Values estimated by a neural network for materials that may not exist (not calculations).

HfSn3O8 (space group P2/m); ML-r²SCAN; high-frequency dielectric constant ε∞ 4.2
VNi3 on AlAs(001); ML-r²SCAN; energy per unit interface area 1.0 J/m2
Ag3 Bi1 Cl6 (space group No. 14); ML-r²SCAN; me* 1.4 m_0
As10 F2 H7 N3 O1 (space group No. 2); ML-r2SCAN+rVV10; bulk modulus 14 GPa
(0001) O8 P3 Ti9 Tl3 V1 surface (space group No. 164); ML-r2SCAN+rVV10; surface energy per unit area 0.3 J/m2
C4 O9 S3 Te2 (space group No. 146); ML-r2SCAN+rVV10 (remark: without LO-TO splitting); highest optical phonon frequency at Γ 1630 cm-1
Cd1 O4 Rh2 (space group No. 227), cadmium on the rhodium site (Cd_Rh), at the defect's most favorable μ limit; ML-r2SCAN with HSE06 band edges (remark: further charges may be stable); formation energy with the Fermi level at midgap 0.7 eV
Ag alloyed with K (T = 450 K); ML-r²SCAN; GB segregation free energy -0.9 eV
In1 Pd3 Sn1 Zr2 (space group No. 189); ML-r²SCAN; plasma frequency 2.5 eV
Al2 O5 Te1 (space group No. 14), 300 K; ML-r2SCAN+U; phonon thermal conductivity of the isotopically pure crystal 9 W/(m·K)
ordered PmGa0.5Al0.5O3 (space group No. 14); ML-HSE; total (electronic + ionic) dielectric constant 20
cubic CaO(100) grown on hexagonal Hf(0001); ML-r2SCAN+rVV10 (remark: this method failed a lab check); interfacial work of separation 1.5 J/m2
Eu2 Ga1 Si1 (space group No. 38); ML-r²SCAN; bulk modulus 45 GPa
Si0.63Zr0.21P0.16Ox glass; ML-r2SCAN+rVV10 (remark: a learned potential made the glass); Young modulus 65 GPa
Cd3 S1 Te2 (space group No. 141); ML-r2SCAN+rVV10; me* 0.13 m_0
(100) manganese(II) chromite surface (space group No. 62), from the bulk band edges; ML-r2SCAN+U; ionization potential 4.6 eV
Cs4GaAlBi4 (space group P21/m), (20-1) surface; ML-r²SCAN; surface energy per unit area 0.2 J/m2
Ba2Si (space group Fm-3m), Ba migration by the vacancy mechanism, charge: 2, path: the easiest; ML-r2SCAN on a learned potential's paths; activation energy for migration 0.5 eV
YAu3(TaO2)4(TaO3)16 (space group P-1), (01-1) surface; ML-r2SCAN+rVV10; ionization potential 7.1 eV
K2 Pd1 Po2 (space group No. 71); ML-r2SCAN+rVV10; bulk modulus 25 GPa
Nb2AuB2 (space group Cmmm); ML-r²SCAN; plasma frequency 4.6 eV
(001) ordered ScTa0.5Nb0.5ON2 surface (space group No. 1); ML-r²SCAN; surface energy per unit area 1.5 J/m2
C2 Li1 Si1 (space group No. 19); ML-r2SCAN+U and HSE06; total (electronic + ionic) dielectric constant 10
(100) Mo1 O6 Zn3 surface (space group No. 1); ML-r²SCAN; ionization potential 6.7 eV